A fitted model's guesses.

Compound & Space group & System & Functional & Remark & Result \\
\hline
Sr$_{3}$MnFeO$_{6}$ & Cmcm & - & ML-r2SCAN+U+rVV10 & - & ΔE$_{f}$ -2.66 eV atom⁻¹ \\
Ca$_{3}$Au$_{4}$Ga$_{4}$ & I-43m & - & ML-r2SCAN & - & modulus of rigidity 19.5 GPa \\
N-terminated MoN (11−20)/Ir (001) interface & - & - & ML-r2SCAN+rVV10 & this method failed a lab check & work of separation W$_{sep}$ 3.11 J m-2 \\
interface of LaScO$_{3}$ with K$_{0.5}$Ag$_{0.5}$NbO$_{3}$ (substrate: Y$_{0.5}$Bi$_{0.5}$Al$_{0.25}$Sc$_{0.75}$O$_{3}$(001)) & - & - & an ML model of a dielectric-dependent hybrid+SOC & this method failed a lab check & conduction band offset (K$_{0.5}$Ag$_{0.5}$NbO$_{3}$ relative to LaScO$_{3}$) -3.21 eV \\
Li$_{2}$GaAlTe$_{4}$ & P-1 & (001) slab & ML-r2SCAN+rVV10 & - & ionisation energy 5.49 eV \\
Sn (110) (I4$_{1}$/amd) deposited on Zr$_{5}$Te$_{4}$ (110) (I4/m) & - & - & ML-r2SCAN+rVV10 & this method failed a lab check & work of separation W$_{sep}$ 0.99 J m-2 \\
ScAu/CdSe (000-1) stack & - & - & ML-r2SCAN with HSE06 band edges & this method failed a lab check & n-type Schottky barrier -0.07 eV \\
single-layer GaS contacted by Fe (100) & - & - & ML-r2SCAN+rVV10 with HSE06 band edges & this method failed a lab check & n-type Schottky barrier 0.83 eV \\
single-layer WSe$_{2}$ contacted by Cr (110) & - & - & ML-r2SCAN+rVV10 with HSE06 band edges & this method failed a lab check & n-type Schottky barrier 0.79 eV \\
CaLi$_{2}$S$_{2}$ & P-3m1 & - & ML-r2SCAN+rVV10 & - & isotopically pure average lattice thermal conductivity at room temperature (r2SCAN, BTE) 9.5 W/mK \\
CuHg2BS4 & Pmn21 & Cu migration by the vacancy mechanism, charge: 1, path: the easiest & ML-HSE06 on a learned potential's paths & - & E$_{m}$ 0.97 eV \\
non-crystalline Ge$_{30}$As$_{11}$Se$_{37}$Te$_{22}$ & - & - & ML-r2SCAN+D3 & a learned potential made the glass & form. energy -0.05 eV atom⁻¹ \\